Machine-learning estimates, not calculations

Q: What does ML-estimated HSE06 give for B on Ga's site next to interstitial C in β-Ga2O3?
A: The binding energy of the pair in charge state 0 is 1.2 eV.

Q: What does surrogate HSE06 give for the Au_C-Be_Si complex in 4H-SiC (remark: shallow levels aren't counted)?
A: The position of the -2/-3 level above the VBM is 2.92 eV.

Task: estimate the ML-estimated HSE06 result for substitutional Ta on the Al site and the S-on-O substitution on neighbouring sites in θ-Al2O3 in C2/m (remark: shallow levels aren't counted).
Answer: energy of the +4/+2 transition below the conduction band bottom 6.15 eV

Q: What does surrogate r2SCAN give for Co migration by the interstitial mechanism in CaF2 in Fm-3m (fluorite-type, charge +3)?
A: The migration barrier is 2.19 eV.

Q: What does ML-predicted HSE06 give for the Au interstitial in charge state -1 in YOF in R-3m (rhombohedral)?
A: The diffusion barrier is 1.41 eV.

Q: What does ML-predicted HSE06 give for a N atom at an interstitial site beside a F interstitial in wurtzite GaN in P63mc (remark: shallow levels aren't counted)?
A: The charge transition level (-1/-2) below the conduction band minimum is 0.17 eV.

Task: estimate the ML-HSE06 result for a nearest-neighbor pair of an extra, interstitial hydrogen atom and fluorine at an arsenic site in zinc-blende AlAs in F-43m.
Answer: binding energy (positive if they attract) (F_As(0) + H_i(-1) → F_As–H_i(-1)) 1.18 eV

Task: estimate the surrogate HSE06 result for a nearest-neighbor pair of Ti in place of one Hf atom and Ge replacing a Si atom in HfSiO4 in I41/amd (remark: shallow levels aren't counted).
Answer: (+1/0) level measured from the valence band maximum 0.25 eV

Q: What does ML-predicted HSE06 give for the Al_Si-K_i complex in c-Si?
A: The binding energy (positive if they attract) (Al_Si(-1) + K_i(+1) → Al_Si–K_i(0)) is 0.58 eV.

Task: estimate the ML-predicted HSE06 result for the Li_Zn substitutional defect immediately neighbouring one Re atom in place of a host Zn atom in wurtzite ZnO in P63mc.
Answer: binding energy (positive if they attract) (between neutral defects) 2.98 eV

Q: What does ML-r2SCAN give for Co atom at an interstitial site in charge state +1 in GeO2 (α-quartz)?
A: The diffusion barrier is 0.3 eV.

Q: What does ML-HSE06 give for a substitutional Al dopant paired with an interstitial vanadium atom in Ge-I?
A: The binding energy of the complex (energy cost of separating the pair) for Fermi energy at mid-gap is 0.76 eV.

Q: What does estimated HSE06 give for an extra O atom between lattice sites and B at a site normally held by Cu side by side in cuprite Cu2O (remark: shallow levels aren't counted)?
A: The +2/+1 transition level relative to the CBM (downward) is 1.81 eV.

Q: What does estimated HSE06 give for the first-neighbour pair formed by Be at a site normally held by Hf and Zr substituting for Hf in monoclinic HfO2 (remark: shallow levels aren't counted)?
A: The +1/0 level relative to the VBM is 0.72 eV.

Task: estimate the ML-predicted HSE06 result for the 1NN complex of W at a site normally held by Ge with the F interstitial in zinc-blende SiGe (an ordered alloy).
Answer: energy lowering upon pairing, W_Ge(+1) + F_i(-1) → W_Ge–F_i(0) 0.72 eV

Task: estimate the estimated HSE06 result for Cd on W's site next to O on Se's site in 2H-WSe2.
Answer: binding energy (positive if they attract) (Cd_W(-2) + O_Se(0) → Cd_W–O_Se(-2)) 0.49 eV